Estimated by a model fitted to DFT

Task: estimate the estimated r2SCAN+rVV10 result for the monoclinic Nb₆C₅ (111̄)/fcc copper (110) interface.
Answer: work of separation 3.38 J/m²

Q: What does estimated r2SCAN+rVV10 give for P63/mmc Zr3Al3C5(0001) on P6322 Ni3N(10-11)?
A: The work of separation is 4.12 J/m².

Q: What does estimated r2SCAN+rVV10 give for the fcc gold (111)/tetragonal barium tritelluride (100) interface (remark: this method failed a lab check: work of separation)?
A: The work of separation is 0.89 J/m².

Task: estimate the estimated r2SCAN+rVV10 result for P63/mmc AlTi4N3(0001) on Fm-3m LaMg3(100).
Answer: work of separation 2.37 J/m²

Task: estimate the estimated r2SCAN+rVV10 result for the cubic LuPd (111)/cubic iridium (111) interface.
Answer: work of separation 4.07 J/m²

Q: What does estimated r2SCAN+rVV10 give for P63/mmc Nb2AlC(0001) on Fm-3m YB12(111)?
A: The work of separation is 8.29 J/m².

Task: estimate the estimated r2SCAN+rVV10 result for the rhombohedral PtTe (0001)/trigonal calcium metaantimonate (101̄1) interface (remark: this method failed a lab check: work of separation).
Answer: work of separation 0.4 J/m²

Q: What does estimated r2SCAN+rVV10 give for the rhombohedral Ba₃As₂O₈ (0001)/cuprite cuprous oxide (111) interface?
A: The work of separation is 0.92 J/m².

Q: What does estimated r2SCAN+rVV10 give for the hexagonal Ti₂AlC (0001)/tetragonal rubidium tetrafluoroaluminate (100) interface (remark: this method failed a lab check: work of separation)?
A: The work of separation is 0.97 J/m².

Task: estimate the estimated r2SCAN+rVV10 result for the cubic LaRu₂ (100)/trigonal zirconium disulfide (0001) interface (remark: this method failed a lab check: work of separation).
Answer: work of separation 1.69 J/m²

Task: estimate the estimated r2SCAN+rVV10 result for R-3 In6WO12(0001) on P-3m1 SrMg2Sb2(0001).
Answer: work of separation 0.98 J/m²

Task: estimate the estimated r2SCAN+rVV10 result for the rhombohedral HgIn (101̄4)/monoclinic scandium disilicate (010) interface (remark: this method failed a lab check: work of separation).
Answer: work of separation 0.66 J/m²

Task: estimate the estimated r2SCAN+rVV10 result for the rhombohedral Ca₂PI (0001)/monoclinic PbTi₃O₇ (001) interface.
Answer: work of separation 0.24 J/m²

Q: What does estimated r2SCAN+rVV10 give for the bcc tungsten (100)/tetragonal Mo₃B₂ (100) interface?
A: The work of separation is 7.16 J/m².

Q: What does estimated r2SCAN+rVV10 give for the rhombohedral aluminum fluoride (011̄2)/c-BN (110) interface?
A: The work of separation is 0.57 J/m².

Q: What does estimated r2SCAN+rVV10 give for the orthorhombic scandium digermanide (010)/tetragonal chromium dioxide (100) interface?
A: The work of separation is 2.78 J/m².

Task: estimate the estimated r2SCAN+rVV10 result for the hexagonal Y₅Ge₃ (0001)/orthorhombic Ag₅SbS₄ (110) interface (remark: this method failed a lab check: work of separation).
Answer: work of separation 2.49 J/m²

Task: estimate the estimated r2SCAN+rVV10 result for the bcc lithium (110)/trigonal CaMg₂Bi₂ (0001) interface (remark: this method failed a lab check: work of separation).
Answer: work of separation 0.96 J/m²

Task: estimate the estimated r2SCAN+rVV10 result for the hexagonal carbon (0001)/hexagonal Y₅Ge₃ (101̄0) interface.
Answer: work of separation 0.98 J/m²

Task: estimate the estimated r2SCAN+rVV10 result for Pm-3m VRh3(100) on Pm-3n Nb3Pt(100).
Answer: work of separation 5.46 J/m²

Q: What does estimated r2SCAN+rVV10 give for the orthorhombic ruthenium diboride (110)/ilmenite-type calcium stannate (011̄2) interface (remark: this method failed a lab check: work of separation)?
A: The work of separation is 2.01 J/m².

Task: estimate the estimated r2SCAN+rVV10 result for the mullite-type Bi₂Al₄O₉ (100)/cubic zinc selenide (110) interface.
Answer: work of separation 0.87 J/m²

Task: estimate the estimated r2SCAN+rVV10 result for C2/m CoGe(001) on P63/mmc Ti2GaC(0001).
Answer: work of separation 4.34 J/m²

Task: estimate the estimated r2SCAN+rVV10 result for the tetragonal digallium pentatelluride (101)/orthorhombic germanium difluoride (011) interface.
Answer: work of separation 0.19 J/m²

Task: estimate the estimated r2SCAN+rVV10 result for the hexagonal YGa₂ (101̄1)/hexagonal titanium (101̄1) interface.
Answer: work of separation 3.13 J/m²

Q: What does estimated r2SCAN+rVV10 give for the rhombohedral sodium lutetium sulfide (101̄4)/orthorhombic strontium hafnate (001) interface?
A: The work of separation is 0.94 J/m².

Q: What does estimated r2SCAN+rVV10 give for the cubic vanadium nitride (100)/orthorhombic SrNbO₃ (010) interface?
A: The work of separation is 2.62 J/m².

Task: estimate the estimated r2SCAN+rVV10 result for the trigonal dititanium oxide (101̄0)/tetragonal K₂MgH₄ (001) interface (remark: this method failed a lab check: work of separation).
Answer: work of separation 0.75 J/m²

Task: estimate the estimated r2SCAN+rVV10 result for the tetragonal zirconia (100)/α-B₆O (011̄2) interface.
Answer: work of separation 2.77 J/m²

Q: What does estimated r2SCAN+rVV10 give for the monoclinic neodymium disulfide (100)/cubic lead titanate (110) interface?
A: The work of separation is 1.23 J/m².

Q: What does estimated r2SCAN+rVV10 give for the cubic LaMg₂ (111)/rhombohedral germanium telluride (112̄0) interface (remark: this method failed a lab check: work of separation)?
A: The work of separation is 2.05 J/m².

Task: estimate the estimated r2SCAN+rVV10 result for Pm-3m VTc(110) on F-43m SiC(110) (remark: this method failed a lab check: work of separation).
Answer: work of separation 5.01 J/m²